Crystal; Space group; Method; Formation energy [eV/atom]
HfTiAg2; P4mm; ML-r²SCAN; 0.0
In1 Mg2 Pd5 Si1 Y9; P-62m; ML-r²SCAN; -0.7
Ge1 Mo2 S6; P21/c; ML-r²SCAN; -0.7
Ba1 Cs2 O8 W2; C2/c; ML-r²SCAN; -2.6
La3BiO6; Cmcm; ML-r²SCAN; -3.1
Mg1 Np1 O4; C2/m; ML-r²SCAN+U; -3.0
B2 Ca1 O6 Te1; P-31c; ML-r²SCAN; -2.3
Ga1 Mg1 N1 O1; Pmn21; ML-r²SCAN; -1.7
La2 Pb1 Se1 Te2 V2; P4/nmm; ML-PBEsol; -0.9
Fe1 Na2 O4 Sn1; I-4m2; ML-r²SCAN+U; -1.8
Ag1 Rb1 S2 Te1 Zr1; P21/m; ML-r²SCAN+rVV10; -1.3
Al12 La4 Rh1; Im-3m; ML-r²SCAN; -0.5